ML estimates

## Rb<sub>2</sub>Be<sub>2</sub>Te<sub>5</sub> (C2/m)
ML-r2SCAN+rVV10 results
vibrational contribution to the free energy at 100 K: 19.1 meV atom⁻¹

## Sr2Zn2S3 (Pc)
ML-r²SCAN results
vibrational contribution to the free energy at 100 K: 25.7 meV atom⁻¹

## Sr<sub>5</sub>SnSe<sub>6</sub> (P4/n)
ML-r2SCAN+rVV10 results
vibrational contribution to the free energy at 100 K: 13.8 meV atom⁻¹

## LiPa3O8 (Amm2)
ML-r2SCAN+U results
vibrational contribution to the free energy at 100 K: 55.8 meV atom⁻¹

## As<sub>2</sub>S<sub>3</sub> (P-1)
ML-r2SCAN+rVV10 results
vibrational contribution to the free energy at 100 K: 33.1 meV atom⁻¹

## YbTlCrAgF<sub>10</sub> (Cm)
ML-r2SCAN+U results
vibrational contribution to the free energy at 100 K: 42.1 meV atom⁻¹

## Sr<sub>2</sub>TbRuO<sub>6</sub> (P2<sub>1</sub>/c)
ML-r²SCAN results
vibrational contribution to the free energy at 100 K: 53.6 meV atom⁻¹

## Gd<sub>3</sub>(BO<sub>3</sub>)S<sub>3</sub> (P-1)
ML-r²SCAN results
vibrational contribution to the free energy at 100 K: 59.4 meV atom⁻¹

## CsAgTe2F (C2/m)
ML-r2SCAN+rVV10 results
vibrational contribution to the free energy at 100 K: 8.5 meV atom⁻¹

## Ra<sub>2</sub>SrCaP<sub>2</sub>O (P4mm)
ML-r2SCAN+rVV10 results
vibrational contribution to the free energy at 100 K: 21.3 meV atom⁻¹

## AlGaPb<sub>2</sub>F<sub>12</sub> (P2<sub>1</sub>/c)
ML-r2SCAN+U results
vibrational contribution to the free energy at 100 K: 48.2 meV atom⁻¹

## N<sub>2</sub>O<sub>3</sub> (P2<sub>1</sub>/c)
ML-r2SCAN+rVV10 results
vibrational contribution to the free energy at 100 K: 100.3 meV atom⁻¹

## Mg<sub>13</sub>Zn<sub>3</sub>Co<sub>2</sub>O<sub>19</sub> (P-1)
ML-r2SCAN+U results
vibrational contribution to the free energy at 100 K: 72.1 meV atom⁻¹

## Bi3In8 (R-3)
ML-r²SCAN results
vibrational contribution to the free energy at 100 K: -0.9 meV atom⁻¹

## PtHf<sub>4</sub>N<sub>3</sub> (P6<sub>3</sub>/mmc)
ML-r²SCAN results
vibrational contribution to the free energy at 100 K: 45.4 meV atom⁻¹

## Sr4Ca3AgIr2O14 (P-3m1)
ML-r²SCAN results
vibrational contribution to the free energy at 100 K: 51.6 meV atom⁻¹

## InAsS<sub>3</sub> (P-31m)
ML-r2SCAN+rVV10 results
vibrational contribution to the free energy at 100 K: 30.0 meV atom⁻¹

## Sr<sub>3</sub>YbRhO<sub>6</sub> (R-3c)
ML-r²SCAN results
vibrational contribution to the free energy at 100 K: 51.1 meV atom⁻¹

## DyPtSn (F-43m)
ML-r²SCAN results
vibrational contribution to the free energy at 100 K: 12.4 meV atom⁻¹

## Rb<sub>2</sub>ZnP<sub>2</sub>Se<sub>6</sub> (P-1)
ML-r²SCAN results
vibrational contribution to the free energy at 100 K: 21.4 meV atom⁻¹

## Ca<sub>3</sub>Al<sub>2</sub>P<sub>4</sub> (Pnnm)
ML-r2SCAN+rVV10 results
vibrational contribution to the free energy at 100 K: 42.5 meV atom⁻¹

## CaMgSi<sub>2</sub>O<sub>6</sub> (C2/c)
ML-r²SCAN results
vibrational contribution to the free energy at 100 K: 88.4 meV atom⁻¹

## ErHgIn<sub>2</sub> (Cmcm)
ML-r²SCAN results
vibrational contribution to the free energy at 100 K: 4.8 meV atom⁻¹

## La6Zr2Si10C (Cm)
ML-r²SCAN results
vibrational contribution to the free energy at 100 K: 36.5 meV atom⁻¹

## Mn<sub>2</sub>HfS<sub>4</sub> (C2/m)
ML-r²SCAN results
vibrational contribution to the free energy at 100 K: 32.3 meV atom⁻¹

## MgPd2 (Fd-3m)
ML-r²SCAN results
vibrational contribution to the free energy at 100 K: 23.9 meV atom⁻¹

## BiCo2BP2O10 (P21/m)
ML-r2SCAN+U results
vibrational contribution to the free energy at 100 K: 89.8 meV atom⁻¹

## C10H4Br4N2 (Fm-3m)
ML-r²SCAN results
vibrational contribution to the free energy at 100 K: 151.8 meV atom⁻¹

## Sc<sub>2</sub>Te<sub>3</sub> (C2/m)
ML-r2SCAN+rVV10 results
vibrational contribution to the free energy at 100 K: 18.1 meV atom⁻¹

## CsSnCl<sub>3</sub> (P6<sub>3</sub>/mmc)
ML-r2SCAN+U+rVV10 results
vibrational contribution to the free energy at 100 K: 6.9 meV atom⁻¹

## Sc<sub>3</sub>O<sub>4</sub>Br (P2<sub>1</sub>/m)
ML-r²SCAN results
vibrational contribution to the free energy at 100 K: 61.2 meV atom⁻¹

## Zr<sub>3</sub>CdIrO<sub>7</sub> (P4/nmm)
ML-r²SCAN results
vibrational contribution to the free energy at 100 K: 56.9 meV atom⁻¹